Nb5Ga2C3 (R-3m); ML-DFT-r2SCAN; R(650 nm) 55 %
Sc₆Pt₅Ir (P2/m); ML-DFT-r2SCAN; R(650 nm) 66 %
BaPtAs₂ (Fmm2); ML-DFT-r2SCAN; R(650 nm) 42 %
MgSn₂Bi (Cmcm); ML-DFT-r2SCAN; R(650 nm) 72 %
Y₄MgAs₃Ir₆Pt₅ (P2/c); ML-DFT-r2SCAN; R(650 nm) 55 %
NbV₃Ga₂ (C2/m); ML-DFT-r2SCAN; R(650 nm) 56 %
Sc₄RhW₂ (R-3m); ML-DFT-r2SCAN; R(650 nm) 55 %
Y₆V₃Fe₃Co₆B₂₆ (I-4m2); ML-DFT-r2SCAN; R(650 nm) 53 %
Ce3Rh2 (R-3); ML-DFT-r2SCAN; R(650 nm) 57 %
Bi₂AuMg₁₆ (R3m); ML-DFT-r2SCAN; R(650 nm) 76 %
LaNiP (I4₁md); ML-DFT-r2SCAN; R(650 nm) 47 %
LaPd₄Ga₂Al (R-3m); ML-DFT-r2SCAN; R(650 nm) 74 %
Ra₂La₃Cd₆Ga₈Pd₁₂ (P6₃/mmc); ML-DFT-r2SCAN; R(650 nm) 61 %
Hf15Al3V8Bi10Mo2Ir12 (Pmm2); ML-DFT-r2SCAN; R(650 nm) 51 %
TiMn₃N₄ (I-42m); ML-DFT-r2SCAN; R(650 nm) 39 %
ZrMg₄ (Fm-3m); ML-DFT-r2SCAN; R(650 nm) 61 %
AlMgTa4 (F-43m); ML-DFT-r2SCAN; R(650 nm) 56 %
V2Cr2SiAsS2 (R-3m); ML-DFT-r2SCAN; R(650 nm) 46 %
Y₂MnCo₃ (P6₃/mmc); ML-DFT-r2SCAN; R(650 nm) 58 %
Ti3Ag (Pmmm); ML-DFT-r2SCAN; R(650 nm) 63 %
Ba₂Cu₃Zn₄Sn (P-4m2); ML-DFT-r2SCAN; R(650 nm) 66 %
GaCu₂₀Sn₃Pd₂₄ (Immm); ML-DFT-r2SCAN; R(650 nm) 65 %
TiMn₂V₃NiW (P4/mmm); ML-DFT-r2SCAN; R(650 nm) 59 %
BiRh2O2 (P21/m); ML-DFT-r2SCAN; R(650 nm) 46 %
SrRuIn (P4/nmm); ML-DFT-r2SCAN; R(650 nm) 49 %
As₂NbAl (Fm-3m); ML-DFT-r2SCAN; R(650 nm) 49 %
Ca₂Ga₃Mo (Cmcm); ML-DFT-r2SCAN; R(650 nm) 50 %
Sr2AuIrGe4 (Amm2); ML-DFT-r2SCAN; R(650 nm) 48 %
Y₂Sn₃Te₅ (Ibam); ML-DFT-r2SCAN; R(650 nm) 48 %
CrSn₁₂Ge₃ (Pmma); ML-DFT-r2SCAN; R(650 nm) 56 %
Y₂IrPdIn₄ (Fmm2); ML-DFT-r2SCAN; R(650 nm) 54 %
CoNiInSn (F-43m); ML-DFT-r2SCAN; R(650 nm) 50 %